## orthorhombic Bi5Se6S2 [Immm, orthorhombic], (103) face
ML-RPBE results
adsorption energy of OH by RPBE: 0.4 eV

## cubic Sr6Sb2ON [Fm-3m, cubic], (100) face
ML-r2SCAN results
adsorption energy of H by r2SCAN: -1.1 eV

## tetragonal PdNi6Al [P4/mmm, tetragonal], (112) face
ML-RPBE results
adsorption energy of OH by RPBE: -0.1 eV

## Ni9Te6Pd8 [P-6m2], (20-23) surface
ML-r2SCAN results
adsorption energy of H by r2SCAN: -0.6 eV

## trigonal Ca3La21Ir14Se7O2 [P3m1, trigonal], (0001) face
ML-r2SCAN results
adsorption energy of CO by r2SCAN: -1.4 eV

## rhombohedral Sb4SeS2 [R-3m, rhombohedral], (11-20) face
ML-r2SCAN results
adsorption energy of H by r2SCAN: 0.2 eV

## orthorhombic Be7Fe12Ge3 [Imm2, orthorhombic], (211) face
ML-RPBE results
adsorption energy of H by RPBE: -0.7 eV

## hexagonal Ca2Ta4Zn3GaRh6 [P6_3/mmc, hexagonal], (10-10) face
an ML model of the study of adsorption in HSE06+D4 (starting from r²SCAN's structures) results
adsorption energy of H by HSE06+D4: -1.0 eV

## cubic AlAs [F-43m, cubic], (110) face
ML-RPBE results
adsorption energy of H by RPBE: 0.8 eV

## monoclinic Co(OTiN)2 [C2/m, monoclinic], (001) face
an ML model of the study of adsorption in HSE06+D4 (starting from r²SCAN+rVV10's structures) results
adsorption energy of CO by HSE06+D4: -0.7 eV

## trigonal Sr2Mn4AlPb [P-3m1, trigonal], (0001) face
ML-RPBE results
adsorption energy of O by RPBE: -2.0 eV

## orthorhombic Ti3O2C2 [Cmmm, orthorhombic], (201) face
an ML model of the study of adsorption in HSE06+D4 (starting from r²SCAN's structures) results
adsorption energy of H2O by HSE06+D4: -0.8 eV

## hexagonal GaSi3N2 [P6_3/mmc, hexagonal], (10-11) face
an ML model of the study of adsorption in HSE06+D4 (starting from r²SCAN's structures) results
adsorption energy of H by HSE06+D4: -1.0 eV

## orthorhombic AcHf4Sn3Te2 [Pmmn, orthorhombic], (010) face
an ML model of the study of adsorption in HSE06+D4 (starting from r²SCAN's structures) results
adsorption energy of H by HSE06+D4: -0.5 eV

## tetragonal ZrTi2C2 [I-42m, tetragonal], (100) face
ML-r2SCAN results
adsorption energy of HCOO by r2SCAN: -3.9 eV

## monoclinic Mn3Co5N2 [Cm, monoclinic], (010) face
an ML model of the study of adsorption in HSE06 (starting from r²SCAN's structures) results
adsorption energy of O by HSE06: -0.5 eV